Estimated by a model fitted to DFT

We ran surrogate r²SCAN+rVV10 on Bi(0001) (R-3m)/TiAl(001) (P4/mmm) and found that its W_sep is 2.2 J/m².